Task: estimate the ML-r2SCAN result for La2ScTa3C6 (space group #156).
Answer: shear modulus 122 GPa